ML estimates.

Fm-3m SrO(100) on Aem2 Bi2TeS5(100) was studied in ML-r2SCAN+rVV10, where its d_min (film–substrate) equals 2.14 Å.